Compound  Theory  Remark  Young modulus [GPa]
a-(SiO2)0.59(BaO)0.41  ML-r2SCAN+rVV10  a learned potential made the glass  53
amorphous H49Si29N22 at 2.455 g/cm³  ML-r2SCAN+rVV10  a learned potential made the glass  126
a-Ca8P25Te41S26  ML-r2SCAN+rVV10  a learned potential made the glass  19.8
amorphous Zr52Ti22Hf14Al12 oxide  ML-r2SCAN+rVV10  a learned potential made the glass  139
a-Fe11Si42S47  ML-r2SCAN+rVV10  a learned potential made the glass  38.0
a-Sn10Ge7Te49Se34  ML-r2SCAN+rVV10  a learned potential made the glass  18.6
amorphous W71N29 oxide  ML-r2SCAN+rVV10  a learned potential made the glass  40.7
a-Si0.5La0.39Zr0.11O0.722N0.722  ML-r2SCAN+rVV10  a learned potential made the glass  107
amorphous La60Ba40 oxynitride with 55% N  ML-r2SCAN+rVV10  a learned potential made the glass  43.7
a-(SiO2)0.534(GeO2)0.33(Al2O3)0.136  ML-r2SCAN+rVV10  a learned potential made the glass  65
a-Si73B27 (at.%, mass density 2.336 g cm⁻³)  ML-r2SCAN+rVV10  a learned potential made the glass  132
a-Ca23Ge13Sb11Se53  ML-r2SCAN+rVV10  a learned potential made the glass  28.3
a-(B2O3)0.736(GeO2)0.182(Ta2O5)0.082  ML-r2SCAN+rVV10  a learned potential made the glass  35.7
a-Ga13Sb32Se55  ML-r2SCAN+rVV10  a learned potential made the glass  23.8
amorphous Zn68Sn24Si8 oxide  ML-r2SCAN+rVV10  a learned potential made the glass  103
a-(ZrO2)0.603(GeO2)0.279(Al2O3)0.073(P2O5)0.045  ML-r2SCAN+rVV10  a learned potential made the glass  108
amorphous Sc54Al46 oxide  ML-r2SCAN+rVV10  a learned potential made the glass  141
a-(Bi2O3)0.9(B2O3)0.1  ML-r2SCAN+rVV10  a learned potential made the glass  41.0
amorphous Si66Al34 oxynitride with 12% N  ML-r2SCAN+rVV10  a learned potential made the glass  102
amorphous Hf68C26Ir6 oxide  ML-r2SCAN+rVV10  a learned potential made the glass  114
a-Ge52Si12Se36  ML-r2SCAN+rVV10  a learned potential made the glass  47.5
a-Sb48Te19Se33  ML-r2SCAN+rVV10  a learned potential made the glass  21.6
a-Si3Te43Se54  ML-r2SCAN+rVV10  a learned potential made the glass  15.9
a-(GeO2)0.876(Al2O3)0.073(La2O3)0.051  ML-r2SCAN+rVV10  a learned potential made the glass  61